Formula  Symmetry  System  Theory  Result
FeAl2Si  P63/mmc  (20-21) surface  ML-DFT (r2SCAN)  surface formation energy 1.52 J/m^2
Ag4Pt6Mg5Si16(210) surface  F-43m, #216  -  ML-DFT (r2SCAN)  WF 4.45 eV